I4/mcm Zr2Si(101) on P-3m1 La2O2Se(01-11) by ML-r²SCAN+rVV10 (remark: this method failed a lab check) -> interfacial work of separation 1.37 J/m^2
SrO10 in P4/mcc, no. 124 by ML-r²SCAN+rVV10 -> electron band mass 3.9 m0
a-SiO2/a-HfO2 interface with Rb–Ho oxide interlayer (cation ratio 75:25) by ML-r²SCAN (remark: a learned potential made the glass; this method failed a lab check; the HfO2 is largely crystalline) -> ΔVt -1.709 V
film of K(110) on PtCoO2(01−12) (delafossite structure) by ML-r²SCAN+rVV10 (remark: this method failed a lab check) -> interfacial work of separation 1.54 J/m^2
IrVCaO6 in P312, no. 149, neutral Vac_Ca, Ca-rich by ML-r²SCAN+U -> formation enthalpy 8.96 eV
Al0.125Ga0.875As0.125Sb0.875/In0.8125Al0.1875As on GaSb(110) by ML-HSE06 + spin-orbit coupling (remark: this method failed a lab check) -> valence band step from In0.8125Al0.1875As to Al0.125Ga0.875As0.125Sb0.875 0.57 eV
Rb3CeB2O6 in P-3m1, no. 164 by ML-r²SCAN+U+rVV10 -> m_h 15.6 m0
AuPd2Nb21 in P6_3/m, no. 176 by ML-r²SCAN -> bulk modulus K 183 GPa
Zn5SeS4 in I-4m2, F on Se's site, in the growth that favours it most by ML-r²SCAN with HSE06 band edges (remark: further charges may be stable) -> energy of defect formation with the Fermi level at the gap centre 0.94 eV
a-SiO2 with a FeGa overlayer by ML-r²SCAN (remark: a learned potential made the glass) -> work of separation with slabs frozen at the interface geometry 0.15 J/m^2
Tl5Mn3Cl12 in Cm by ML-r²SCAN+U -> predicted bandgap 0.12 eV
AuTi3C in Cmcm, no. 63, (150)-oriented surface by ML-GGA-PBEsol -> vacuum work function 3.94 eV